Estimated by a model fitted to DFT

PtAl (110) [P213]/WC (11-20) [P-6m2] junction by ML-r2SCAN+rVV10 -> work of separation per unit area 4 J/m2
Ti-ended Ti3SiC2 (0001) covered by CuAu (101) by ML-r2SCAN+rVV10 (remark: this method has passed no lab check, and failed one on pairs that react) -> interface separation energy 4 J/m2
MgB2 (10−11) covered by Rh (111) by ML-r2SCAN+rVV10 (remark: this method has passed no lab check, and failed one on pairs that react) -> interface separation energy 4.2 J/m2
Pd7Se2 (001) [P21/c]/MoP (0001) [P-6m2] junction by ML-r2SCAN+rVV10 -> work of separation per unit area 3.9 J/m2
ThNi2 (0001) [P6/mmm]/SrMg2N2 (10-11) [P-3m1] junction by ML-r2SCAN+rVV10 (remark: this method failed a lab check: work of separation) -> work of separation per unit area 1.9 J/m2
BaPd (111) [Cmcm]/YCo5 (11-21) [P6/mmm] junction by ML-r2SCAN+rVV10 -> work of separation per unit area 2.3 J/m2
MnPt (001) [P4/mmm]/Zr5Si3 (10-10) [P63/mcm] junction by ML-r2SCAN+rVV10 -> work of separation per unit area 3.6 J/m2
TiRe (110) [Pm-3m]/ThN (111) [Fm-3m] junction by ML-r2SCAN+rVV10 -> work of separation per unit area 3.8 J/m2
P63/mmc Ti2InN(0001) on Im-3m Fe(110) by ML-r2SCAN+rVV10 -> work of separation per unit area 5.2 J/m2
Bi2Ir2O7 (110) [Fd-3m]/PtCoO2 (0001) [R-3m] junction by ML-r2SCAN+rVV10 -> work of separation per unit area 3.9 J/m2
NdPt2 (100) [Fd-3m]/NaCl (110) [Fm-3m] junction by ML-r2SCAN+rVV10 (remark: this method failed a lab check: work of separation) -> work of separation per unit area 0.8 J/m2
Nb (111) [Im-3m]/Pt2Si3 (0001) [P63/mmc] junction by ML-r2SCAN+rVV10 -> work of separation per unit area 4.4 J/m2
Pt (100) [Fm-3m]/ZrSiSe (001) [P4/nmm] junction by ML-r2SCAN+rVV10 -> work of separation per unit area 1.7 J/m2
Fm-3m Rh2P(110) on Fm-3m Ag(100) by ML-r2SCAN+rVV10 -> work of separation per unit area 2.2 J/m2
Ti2InN (0001) [P63/mmc]/KLaO2 (10-14) [R-3m] junction by ML-r2SCAN+rVV10 (remark: this method failed a lab check: work of separation) -> work of separation per unit area 0.8 J/m2
DyH2 (111) [Fm-3m]/TiH2 (101) [I4/mmm] junction by ML-r2SCAN+rVV10 -> work of separation per unit area 1.7 J/m2
P63/mmc Ti3Al(10-10) on R-3m MgB9N(0001) by ML-r2SCAN+rVV10 (remark: this method failed a lab check: work of separation) -> work of separation per unit area 4.5 J/m2
CaMg2N2 (0001) [P-3m1]/Cu2O (111) [Pn-3m] junction by ML-r2SCAN+rVV10 -> work of separation per unit area 1.6 J/m2
I4/mcm Ta2Ni(101) on R-3m RbTbS2(10-14) by ML-r2SCAN+rVV10 (remark: this method failed a lab check: work of separation) -> work of separation per unit area 1.8 J/m2
YAg (111) [Pm-3m]/Ti8C5 (01-12) [R-3m] junction by ML-r2SCAN+rVV10 -> work of separation per unit area 2.3 J/m2
Ta2AlC (0001) [P63/mmc]/CaSc2O4 (100) [Pnma] junction by ML-r2SCAN+rVV10 (remark: this method failed a lab check: work of separation) -> work of separation per unit area 1.2 J/m2
Ta5B6 (010) [Cmmm]/Sn (110) [I41/amd] junction by ML-r2SCAN+rVV10 -> work of separation per unit area 2.7 J/m2
Pnma HfSi(110) on Im-3m Mo(110) by ML-r2SCAN+rVV10 -> work of separation per unit area 4.1 J/m2
Fm-3m Ca(110) on P41212 Ti5Si4(001) by ML-r2SCAN+rVV10 -> work of separation per unit area 2.1 J/m2